These calculated values have been blurred a little, so none is exact.

The approximate r²SCAN (Ansatz, unrelaxed) result for the shift of the electron barrier of the Ga-for-Si substitution at plane 2, site 3 (4-fold coordinated by Si) in a-Ni0.50Si0.50-on-Si contact sample 4 is about 0.37 eV.
We report the approximate hybrid DFT (HSE06) metastable transition level below conduction band (+3/+2) for Cl on Se's site next to a vacancy of Se in zinc-blende ZnSe (F-43m) as 0.65 eV.
Density functional theory with approximate DFT (r2SCAN) puts the solute-vacancy binding energy (positive if they attract) for diffusion of Ag-site W via Ag vacancies in Ag (remark: The lowest form has the vacancy as far from the guest as the definition allows, so they may repel, and be kept together only by the definition) at about 0.02 eV.
For interstitial oxygen at the interface of silicon grown on (001)-oriented Si0.75Ge0.25 (sheet concentration of 0.83×10¹⁴ atoms/cm²) (remark: the alloy is an ordered stand-in; a nearly equal site gives another shift), the segregation energy (from the interior of Si0.75Ge0.25) expected from approximate DFT (r2SCAN) is about -0.01 eV.
The approximate r²SCAN+rVV10 with HSE06 band edges valence offset (film less substrate) for TiNiSn (110)/ZnTe (110) is about 1.00 eV.
System: Mn migration by the interstitial mechanism in HfZrO4 (Pc, ordered ferroelectric, charge 0, unpaired electrons: 1) (remark: If the spin changes on the way, to 3 unpaired electrons, the barrier in r2SCAN could be as low as 1.76 eV; If the spin changes on the way, to 3 unpaired electrons, the barrier in HSE06 could be as low as 1.50 eV); functional: approximate DFT (r2SCAN); upper bound on the migration barrier (within the (0 1 0) plane): about 2.46 eV.
Density functional theory with approximate r²SCAN with HSE06 band edges puts the electron barrier for a film of ErPt3 on AlN (10-10) (remark: this method failed its lab check; 4f levels left out) at about 2.90 eV.
The transition level above valence band (-1/-2) that approximate hybrid DFT (HSE06) assigns to the (Zn_{Ga}–Li_{Ga}) defect complex in β-Ga2O3 is about 2.06 eV.
In the case of the (H_{i}–H_{i}) defect complex in c-BN, the transition level above valence band (+2/0) from approximate hybrid DFT (HSE06) is 2.1 eV.
For the partition energy (inside Ge less inside Si) for Ga in place of Ge or Si at the interface of Ge on Si(110) (1.59×10¹⁴ per cm²), the approximate DFT (r2SCAN) value is -0.5 eV.
The value we adopt for the approximate r²SCAN (Ansatz, on VASP's structure) shift of the electron barrier of P in a void of the film (site 2, with 3 Ti and 5 Si as neighbours) at a contact of amorphous Ti0.50Si0.50 on Si, sample 23 is about 0.05 eV.
The electron barrier from the lower sheet into the upper obtained with approximate r²SCAN+rVV10 with HSE06 band edges for the phosphorene/MgAl2S4 vdW heterojunction is about -0.91 eV.
